Output of a DFT surrogate for possibly hypothetical materials

a niobium monosulfide contact on β-Ga2O3(001) was studied in ML-r2SCAN, where its interface energy per unit area equals 0.23 J/m².

a Hf5Ga3 contact on gallium arsenide (110) was studied in ML-r2SCAN, where its interface energy per unit area equals 0.17 J/m².

an yttrium monosulfide contact on silicon(111), with Al segregation was studied in ML-r2SCAN, where its interface energy per unit area equals 0.44 J/m².

a titanium trialuminide contact on 4H-SiC(000-1) was studied in ML-r2SCAN, where its interface energy per unit area equals 1.61 J/m².

a RhSb contact on SiGe(100) was studied in ML-r2SCAN, where its interface energy per unit area equals 0.36 J/m².

ScAs on 3C-SiC(110) was studied in ML-r2SCAN, where its interface energy per unit area equals 2.58 J/m².

Within ML-r2SCAN, a gallium contact on indium arsenide (110) is found to have an interface energy per unit area of 0.52 J/m².

Within ML-r2SCAN, a Ti2Pd3 contact on InAlP2(001) is found to have an interface energy per unit area of 0.08 J/m².